Output of a DFT surrogate:

When TaAl3 deposited on β-Ga2O3(-201) is calculated with ML-r²SCAN with HSE06 band edges (remark: this method failed a lab check), the n-type Schottky barrier is -0.38 eV.
We ran ML-DFT (r2SCAN) on Ba2AuP [P2_1/m, No. 11] and found that its predicted band-gap energy is 0.80 eV.
We ran ML-r²SCAN+rVV10 with HSE06 band edges on the CuScS2(11-20)/t-HfO2(101) heterojunction and found that its valence band offset ΔEv (positive if lower in HfO2) is 3.34 eV.
When Sc3SnS2 [Immm, No. 71] is calculated with ML-DFT (r2SCAN), the resistivity ρ at 300 K is 28.1 uOhm cm.
We ran ML-DFT (r2SCAN) on Ca6La2ScCu6 [Pnna, No. 52] and found that its bulk elastic modulus is 34.5 GPa.
When the GeSe(100)/rhombohedral LaAlO3(11-20) heterojunction is calculated with ML-r²SCAN+rVV10 with HSE06 band edges, the valence band offset ΔEv (positive if lower in LaAlO3) is 3.06 eV.
When Ti3AlN(100)/cubic C(111) is calculated with ML-r²SCAN+rVV10 (remark: this method failed a lab check), the work of separation is 6.02 J m-2.
When La2Al3Ga3Si4Au [R-3m, No. 166] is calculated with ML-DFT (r2SCAN), the shear modulus G is 42.8 GPa.
When a N vacancy (V_N) in YIn2N3 [Pnnm, No. 58] is calculated with an ML model of the study of a defect (r²SCAN, against HSE06's band edges) (remark: further charges may be stable), the defect formation energy for a midgap Fermi level, minimized over the allowed atomic chemical potentials is 0.13 eV.
We ran ML-DFT (r2SCAN) on V3SnO [P4/mmm, No. 123] and found that its bulk elastic modulus is 115 GPa.
We ran ML-r²SCAN+U on Be5MgSb2O11 [Cmcm, No. 63] and found that its effective mass of a hole (m*h) is 2.47 m_0.
We ran ML-r²SCAN with HSE06 band edges on F at the O position (F_O) in Sr2BiScO6 [R-3, No. 148] (remark: further charges may be stable) and found that its charge-state transition level (-1/0) referenced to the VBM is 2.89 eV.
When a Ru(0001)/ZnTiO3(0001) (ilmenite structure) stack is calculated with ML-r²SCAN+rVV10 with HSE06 band edges, the n-type Schottky barrier is 1.81 eV.
When Y2GeI2 in bilayer form is calculated with ML-r²SCAN+rVV10 (remark: this method failed a lab check), the work of separation is 0.218 J m-2.
We ran ML-r²SCAN+rVV10 on amorphous La18.3Hf13.2Pb7.4O61.2 (remark: a learned potential made the glass) and found that its material density is 7.68 g/cc.
When Cu3PdAs [P21/c] is calculated with ML-r²SCAN+rVV10, the predicted band-gap energy is 0.00 eV.